{"compound": "cubic AgSc₂Ge", "space_group": "Fm-3m", "method": "ML-r²SCAN", "interband imaginary permittivity ε″ at 5 eV": 8.6}
{"compound": "rhombohedral Bi₃Ga₈Sr", "space_group": "R3m", "method": "ML-r²SCAN", "C11 [GPa]": 65}
{"compound": "Rb24La7BiSb16O48", "space_group": "P-3m1", "method": "ML-r²SCAN shifted to the HSE06 gap", "ideal solar cell efficiency for a 0.5 μm thick absorber with direct absorption only [%]": 1.0}
{"compound": "CaScAgGeSe5", "space_group": "P4mm", "method": "ML-r²SCAN shifted to the HSE06 gap", "direct absorption edge (α = 1 μm⁻¹) [eV]": 1.46}